At the ML-HSE06 + spin-orbit coupling level, an Al₀.₁₂₅Ga₀.₈₇₅As₀.₅Sb₀.₅/Al₀.₀₆₂₅Ga₀.₉₃₇₅As heterostructure, coherently strained to (001)-oriented Al₀.₂₅Ga₀.₇₅P (remark: this method failed a lab check) shows a valence band offset E_v(first layer) − E_v(second layer) of 0.69 eV.
According to ML-HSE06 + spin-orbit coupling, an In₀.₃₇₅Ga₀.₆₂₅Sb/InP₀.₁₂₅Sb₀.₈₇₅ heterostructure, coherently strained to (001)-oriented In₀.₂₅Ga₀.₇₅Sb (remark: this method failed a lab check) has a valence band offset E_v(first layer) − E_v(second layer) of -0.06 eV.
At the ML-HSE06 + spin-orbit coupling level, a Si₀.₃₁₂₅Ge₀.₆₈₇₅/MgS heterostructure, coherently strained to (001)-oriented Si₀.₈₁₂₅Ge₀.₁₈₇₅ (remark: this method failed a lab check) shows a valence band offset E_v(first layer) − E_v(second layer) of 2.52 eV.
According to ML-HSE06 + spin-orbit coupling, a Hg₀.₁₂₅Mg₀.₈₇₅Se₀.₀₆₂₅Te₀.₉₃₇₅/CdTe heterostructure, coherently strained to (001)-oriented Zn₀.₁₈₇₅Mg₀.₈₁₂₅Se₀.₂₅Te₀.₇₅ (remark: this method failed a lab check) has a valence band offset E_v(first layer) − E_v(second layer) of -0.58 eV.
According to ML-HSE06 + spin-orbit coupling, GaAs/Hg0.5625Mg0.4375S on ZnS(001) (remark: this method failed a lab check) has a valence band offset E_v(first layer) − E_v(second layer) of 1.26 eV.
According to ML-HSE06 + spin-orbit coupling, In0.6875Ga0.3125P/In0.125Ga0.875As on Si(001) (remark: this method failed a lab check) has a valence band offset E_v(first layer) − E_v(second layer) of -0.44 eV.
According to ML-HSE06 + spin-orbit coupling, an Al₀.₆₈₇₅Ga₀.₃₁₂₅As₀.₆₈₇₅P₀.₃₁₂₅/In₀.₈₇₅Al₀.₁₂₅P heterostructure, coherently strained to (001)-oriented GaAs (remark: this method failed a lab check) has a valence band offset E_v(first layer) − E_v(second layer) of -0.05 eV.
According to ML-HSE06 + spin-orbit coupling, an AlAs₀.₆₂₅P₀.₁₈₇₅Sb₀.₁₈₇₅/Si₀.₄₆₈₇₅Ge₀.₄₀₆₂₅Sn₀.₁₂₅ heterostructure, coherently strained to (110)-oriented Ge (remark: this method failed a lab check) has a valence band offset E_v(first layer) − E_v(second layer) of -0.71 eV.
At the ML-HSE06 + spin-orbit coupling level, In0.5625Ga0.4375As/MgS0.75Te0.25 on InP(001) (remark: this method failed a lab check) shows a valence band offset E_v(first layer) − E_v(second layer) of 1.23 eV.
At the ML-HSE06 + spin-orbit coupling level, an Al₀.₈₇₅Ga₀.₁₂₅As₀.₉₃₇₅P₀.₀₆₂₅/Si₀.₆₅₆₂₅Ge₀.₃₄₃₇₅ heterostructure, coherently strained to (001)-oriented Si₀.₆₂₅Ge₀.₃₇₅ (remark: this method failed a lab check) shows a valence band offset E_v(first layer) − E_v(second layer) of -0.43 eV.
According to ML-HSE06 + spin-orbit coupling, an In₀.₁₈₇₅Al₀.₈₁₂₅As₀.₀₆₂₅P₀.₉₃₇₅/In₀.₃₇₅Ga₀.₆₂₅As heterostructure, coherently strained to (001)-oriented GaAs (remark: this method failed a lab check) has a valence band offset E_v(first layer) − E_v(second layer) of -0.96 eV.
At the ML-HSE06 + spin-orbit coupling level, a Zn₀.₀₆₂₅Cd₀.₇₅Mg₀.₁₈₇₅S/Al₀.₃₇₅Ga₀.₆₂₅As heterostructure, coherently strained to (110)-oriented GaAs (remark: this method failed a lab check) shows a valence band offset E_v(first layer) − E_v(second layer) of -1.42 eV.